# Properties predicted by machine learning for materials that may not exist (not first-principles results)

Co3Cr(AsO4)4 [Pm]
functional: ML-r2SCAN+U
log-log slope of magnetic moment versus volume: 0.13

ScRuPdIn [No. 216]
functional: ML-r²SCAN
log-log slope of magnetic moment versus volume: 6.58

SmV8Ru4 [No. 6]
functional: ML-r²SCAN
remark: 4f moments left out
log-log slope of magnetic moment versus volume: 8.75

Ba2Ga10Fe3Te5S15 [P1]
functional: ML-r²SCAN
log-log slope of magnetic moment versus volume: 0.08

LiOsO4 [No. 29]
functional: ML-r²SCAN
log-log slope of magnetic moment versus volume: 0.31

Ba2Cu(AsO4)2 [No. 12]
functional: ML-r²SCAN
log-log slope of magnetic moment versus volume: 0.04

Na4EuP2S8 [No. 72]
functional: ML-r2SCAN+rVV10
log-log slope of magnetic moment versus volume: 0.02